Predictions of a model fitted to DFT for materials that may not exist:

ML-DFT (r2SCAN) predicts that Ir<sub>8</sub>Sr<sub>3</sub>Bi (#160) has a longitudinal wave speed c<sub>L</sub> of 4.05 km/s.